{"compound": "monoclinic Zn₃In₂F₈", "space_group": "C2/m", "method": "ML-r2SCAN+rVV10", "hole effective mass [m0]": 1.5}
{"compound": "orthorhombic SrCuGeS₃", "space_group": "Pbam", "method": "ML-r2SCAN", "hole effective mass [m0]": 1.8}
{"compound": "hexagonal Sr₅Cd₃O₁₂F", "space_group": "P6₃", "method": "ML-r2SCAN+U", "hole effective mass [m0]": 11}
{"compound": "trigonal SnMg₂Cl₆", "space_group": "P3̄1m", "method": "ML-r2SCAN+rVV10", "hole effective mass [m0]": 1.0}
{"compound": "triclinic C₈H₁₃CuN₅O₇", "space_group": "P1̄", "method": "ML-r2SCAN+rVV10", "hole effective mass [m0]": 23}
{"compound": "triclinic La₃SmO₄Br₄", "space_group": "P1̄", "method": "ML-r2SCAN", "hole effective mass [m0]": 2.5}
{"compound": "CsSrPS4", "space_group": "P21/m", "method": "ML-r2SCAN+rVV10", "hole effective mass [m0]": 1.4}
{"compound": "orthorhombic Sr₃CPO₇", "space_group": "Fmm2", "method": "ML-r2SCAN+U", "hole effective mass [m0]": 6}
{"compound": "Fe3O3(AsO4)", "space_group": "R3m", "method": "ML-r2SCAN", "hole effective mass [m0]": 3.2}
{"compound": "triclinic BaCr(BO₃)₂", "space_group": "P1̄", "method": "ML-r2SCAN+U", "hole effective mass [m0]": 3.0}
{"compound": "Tl2PbCeS4", "space_group": "P2/m", "method": "ML-r2SCAN+rVV10", "hole effective mass [m0]": 0.6}
{"compound": "triclinic C₄H₁₁AuBIN₂", "space_group": "P1̄", "method": "ML-r2SCAN+rVV10", "hole effective mass [m0]": 1.7}
{"compound": "tetragonal Rb₄KF₅", "space_group": "I4/m", "method": "ML-r2SCAN", "hole effective mass [m0]": 5}
{"compound": "AgAu3Sc4O8", "space_group": "R-3m", "method": "ML-r2SCAN", "hole effective mass [m0]": 1.1}
{"compound": "triclinic Gd₃(GaO₃)S₃", "space_group": "P1̄", "method": "ML-r2SCAN", "hole effective mass [m0]": 1.1}
{"compound": "Sr2MgRh3F15", "space_group": "Cmmm", "method": "ML-r2SCAN", "hole effective mass [m0]": 12}
{"compound": "orthorhombic Ba₁₆Cr₇MoF₄₈", "space_group": "Cmce", "method": "ML-r2SCAN+U", "hole effective mass [m0]": 37}
{"compound": "hexagonal SrZn₂Ga₆Si₃O₁₈", "space_group": "P6₃", "method": "ML-r2SCAN", "hole effective mass [m0]": 12}
{"compound": "monoclinic Al₂GeB₈O₁₆", "space_group": "P2₁", "method": "ML-r2SCAN", "hole effective mass [m0]": 8}
{"compound": "monoclinic Ag₂CaAs₂Te₄", "space_group": "C2/m", "method": "ML-r2SCAN+rVV10", "hole effective mass [m0]": 0.3}
{"compound": "orthorhombic Ca₃Y(BO₃)₃", "space_group": "Pbcm", "method": "ML-r2SCAN", "hole effective mass [m0]": 4}
{"compound": "orthorhombic Tl₂AsF₅", "space_group": "Cmcm", "method": "ML-r2SCAN+rVV10", "hole effective mass [m0]": 2.1}
{"compound": "Cs2PoOF4", "space_group": "Cmcm", "method": "ML-r2SCAN", "hole effective mass [m0]": 14}
{"compound": "tetragonal Cs₄US₅", "space_group": "I4/m", "method": "ML-r2SCAN+rVV10", "hole effective mass [m0]": 3}
{"compound": "tetragonal Mg₂ZnP₆N₁₂", "space_group": "I4̄", "method": "ML-r2SCAN", "hole effective mass [m0]": 2.7}
{"compound": "triclinic LiAu₃TiS₄", "space_group": "P1̄", "method": "ML-r2SCAN", "hole effective mass [m0]": 0.8}
{"compound": "triclinic Cs₂Ti₅O₁₁ (cesium pentatitanate)", "space_group": "P1", "method": "ML-r2SCAN+rVV10", "hole effective mass [m0]": 11}
{"compound": "cubic Rb₂NiH₆", "space_group": "Fm3̄m", "method": "ML-r2SCAN", "hole effective mass [m0]": 9}
{"compound": "monoclinic NiSnF₄", "space_group": "C2/c", "method": "ML-r2SCAN+U", "hole effective mass [m0]": 2.7}
{"compound": "NaAuF3", "space_group": "P21/c", "method": "ML-r2SCAN", "hole effective mass [m0]": 4}
{"compound": "cubic Sr₂LaFeO₆", "space_group": "Fm3̄m", "method": "ML-r2SCAN+U", "hole effective mass [m0]": 2.0}
{"compound": "monoclinic LiTl₂In₃F₁₂", "space_group": "C2", "method": "ML-r2SCAN+rVV10", "hole effective mass [m0]": 7}